Output of a DFT surrogate for known or invented materials (not calculations):

We ran ML-r2SCAN+rVV10 with HSE06 band edges on R-3c Ga2O3(10-11) on P21/c ZrO2(11-1) and found that its valence offset (film less substrate) is -0.66 eV.
When the Mg3Ge4O10(OH)2 bilayer is calculated with ML-r2SCAN+rVV10 (remark: this method failed a lab check), the work of separation is 0.316 J/m².
We ran ML-DFT (r2SCAN) on HfMoSb4 [Pm-3m] and found that its formation energy is -0.10 eV/atom.
We ran ML-r2SCAN+rVV10 on AgC3O2N4H3 [P-1] and found that its predicted band gap is 3.12 eV.
When MgIrAuZn [Amm2] is calculated with ML-DFT (r2SCAN), the formation energy is -0.36 eV/atom.
When the H interstitial (H_i) in CuVO3 [R-3] is calculated with ML-r2SCAN with HSE06 band edges (remark: further charges may be stable), the transition level above valence band (0/-1) is 1.37 eV.
When IrVCu6 [Pmm2] is calculated with ML-DFT (r2SCAN), the plasma frequency is 3.16 eV.
When Mn2WO5 [P21/c] is calculated with ML-r2SCAN+U, the shear modulus is 43.4 GPa.
We ran an ML model of a dielectric-dependent hybrid + SOC on the interface of PbTiO3 with LaAl0.75Sc0.25O3, strained to AgSbO3 (001) (remark: this method failed a lab check) and found that its hole barrier from the first layer into the second is 1.16 eV.
When Si0.5Te0.35Sb0.1Se0.05 glass is calculated with ML-r2SCAN+D3 (remark: a learned potential made the glass), the formation energy is 0.00 eV/atom.
We ran ML-DFT (r2SCAN) on Sc7Gd(AsO4)8 [C2/m] and found that its formation energy is -2.47 eV/atom.
When Tl3Ga9O2Se13 [P-1] is calculated with ML-DFT (r2SCAN), the electronic permittivity is 6.21.